Estimates from a network trained on simulations (not first-principles results)

Compound & Space group & Theory & Vibrational frequency with the highest IR intensity [cm-1] \\
\hline
CaBe3O4 & I-42m & ML-DFT (r2SCAN) & 706 \\
HSiSrTl & P3m1 & ML-DFT (r2SCAN) & 1037 \\
La$_2$OSe$_2$ & P2$_1$/c & ML-DFT (r2SCAN) & 284 \\
Al$_3$BBe$_2$S$_8$ & C2 & ML-r²SCAN+rVV10 and r²SCAN & 559 \\
Ba$_2$ClLiO$_2$ & R$\bar{3}$m & ML-DFT (r2SCAN) & 262 \\
Se$_3$SrZr & Pnma & ML-DFT (r2SCAN) & 123 \\
CrCuGdSe$_4$Tl & Pbcm & ML-r²SCAN+rVV10 and PBEsol & 206 \\
O$_9$P$_2$SrV$_2$ & Pca2$_1$ & ML-r²SCAN+U and PBEsol+U & 964 \\
SSe$_3$W$_2$ & P3m1 & ML-r²SCAN+rVV10 and r²SCAN & 287 \\
HHoSe & P$\bar{6}$m2 & ML-DFT (r2SCAN) & 1065 \\
Ge3SSeTe & P21, monoclinic & ML-r²SCAN+rVV10 and r²SCAN & 181 \\
C2H8Mo2F6LiNO & No. 63 & ML-r²SCAN+rVV10 and r²SCAN & 1485 \\
Co$_2$Cu$_2$K$_3$Rb$_3$S$_8$ & P1 & ML-r²SCAN and HSE06 & 325 \\
AgF$_{12}$Sb$_2$ & P$\bar{1}$ & ML-r²SCAN+rVV10 and HSE06 & 559 \\
C6H12MnS14P2 & P-1 & ML-r²SCAN+U+rVV10 and HSE06 & 1430 \\
C$_3$Ca$_3$Te & P$\bar{6}$m2 & ML-DFT (r2SCAN) & 1499 \\
GeS$_4$Sr$_3$ & Pmm2 & ML-DFT (r2SCAN) & 137 \\
Ca$_3$Rb$_2$Se$_4$ & Ibam & ML-DFT (r2SCAN) & 206 \\
Ca$_8$MgN$_9$NbSn & Pnna & ML-DFT (r2SCAN) & 495 \\
C$_2$F$_{15}$SV$_2$ & P2$_1$2$_1$2$_1$ & ML-r²SCAN+rVV10 and r²SCAN & 1118 \\
EuMo$_4$O$_{16}$Rb$_5$ & P2/m & ML-DFT (r2SCAN) & 817 \\
Na3Ca7Sc3CdF28 & P42nm & ML-DFT (r2SCAN) & 393 \\
CaScW2O8 & Pmma & ML-r²SCAN+U and HSE06 & 517 \\
KO$_4$ScTi & P1 & ML-DFT (r2SCAN) & 474 \\
Mg3InGa3As2P4 & P-1 & ML-DFT (r2SCAN) & 309 \\
LiSrCaMg2AlN4 & C2/m & ML-DFT (r2SCAN) & 523 \\
KAg(NO3)2 & P21/c & ML-DFT (r2SCAN) & 1421 \\
Y2Lu2GeSO7 & C2/m & ML-DFT (r2SCAN) & 426 \\
Bi$_2$Cd$_2$O$_2$Te$_3$ & C2/m & ML-r²SCAN+rVV10 and r²SCAN & 295 \\
AsO$_4$PbRa & P$\bar{1}$ & ML-DFT (r2SCAN) & 739 \\
AgBaLaSe$_2$Te & Cmcm & ML-r²SCAN+rVV10 and r²SCAN & 124 \\
Ba$_2$S$_4$Si & P2$_1$/m & ML-r²SCAN+rVV10 and r²SCAN & 493 \\